ML-r²SCAN+rVV10 gives glassy Y0.75Al0.25O1.5 (remark: a learned potential made the glass) a density of 4.73 g/cm³.
ML-r²SCAN with HSE06 band edges gives Cl(O) in magnesium zinc oxide MgZn2O3 (Imm2, No. 44) (remark: further charges may be stable) a transition level above valence band (+1/0) of 3.18 eV.
an ML model of the study of a defect (r²SCAN, against HSE06's band edges) predicts that Cu(i) in Ba2BiZr3AsO8 (Pmma, No. 51) (remark: further charges may be stable) has a defect's formation energy in mid-gap, under the growth that favours it of 2.03 eV.
ML-r²SCAN gives LaAg3Sb2Pd5Au2 (R-3m, No. 166) a plasma frequency of 4.18 eV.
ML-r²SCAN gives Cu3TaSe3Te (R3m) a mean lattice thermal conductivity with one isotope of each element at 300 K by the Boltzmann equation in r2SCAN of 4.4 W/(m K).
ML-r²SCAN with HSE06's shift predicts that glassy Si0.42Zr0.36Te0.22O2 (remark: a learned potential made the glass; this method failed a lab check) has a predicted Tauc gap of 4.50 eV.
ML-r²SCAN+U and HSE06 gives the silver titanium oxide AgTi4O8 (P-1, No. 2) a static permittivity of 28.5.
ML-r²SCAN predicts that CoGa3 on InGaP2(110) has an interface energy of 0.81 J/m².
ML-r²SCAN+rVV10 with HSE06 band edges predicts that the Ti2AlN(0001) [P6_3/mmc]/AlSb(110) [F-43m] contact (remark: this method failed a lab check) has an electron barrier of 0.78 eV.
ML-r²SCAN with hybrid band edges gives Zn0.9Er0.1O1.05 deposited on GaN (remark: a learned potential made the glass; this method failed a lab check; 4f levels left out) an electron barrier of -0.57 eV.
ML-r²SCAN+rVV10 gives Ba2BN2Br (R-3m, No. 166) a predicted band gap of 2.66 eV.
ML-r²SCAN gives the vanadium technetium germanide VTc2Ge (Fm-3m, No. 225) a predicted band gap of 0.00 eV.
ML-r²SCAN gives a solid solution of selenium in copper at a temperature of 500 K a free energy of segregation to grain boundaries of -0.83 eV.
ML-r²SCAN predicts that the sodium terbium oxide NaTbO2 (I4_1/amd, No. 141) (T = 300 K) has an isotopically pure lattice thermal conductivity of 6.8 W/(m K).
ML-r²SCAN+rVV10 with HSE06 band edges gives Zr(Si) in SiSeS (C2/m, No. 12) (remark: further charges may be stable) a transition level above valence band (0/-1) of 2.84 eV.
ML-HSE predicts that an aluminum sulfide(2 0 -1) slab (C2/m, No. 12) (from the bulk band edges) has an ionization energy of 7.12 eV.
ML-r²SCAN on a learned potential's paths gives vacancy-mediated palladium self-diffusion in intermetallic Pd3Pt (I-43m, No. 217) (path: the easiest) a migration barrier of 0.89 eV.
ML-r²SCAN gives an amorphous SiO2/HfO2 gate stack with 3.6×10¹⁴ cations/cm² in its YO_x dipole layer (remark: a learned potential made the glass; this method failed a lab check; the HfO2 is largely crystalline) a threshold shift of -0.389 V.
ML-r²SCAN predicts that a neutral Ru vacancy in CuRu7 (P-6m2) (Ru-rich) has a defect formation energy of 2.15 eV.
ML-r²SCAN+U predicts that Sr6Ca2Fe3Cu9O20 (Pnna, No. 52) has an energy of formation of -1.91 eV/atom.
ML-r²SCAN+rVV10 with HSE06 band edges predicts that V(Mg) in lanthanum magnesium aluminum sulfide LaMgAlS4 (Imma, No. 74) (remark: further charges may be stable) has a transition level above valence band (0/-1) of 0.67 eV.
ML-r²SCAN gives a film of ScAu on GaAs(110) an interface energy of -0.03 J/m².
ML-r²SCAN predicts that BiGa2Al(BO3)4 (C2, No. 5) has a bulk modulus of 188 GPa.
ML-r²SCAN predicts that the lithium bismuth fluoride LiBiF4 (I4_1md, No. 109) has a mean electron mass of 1.22 m_e.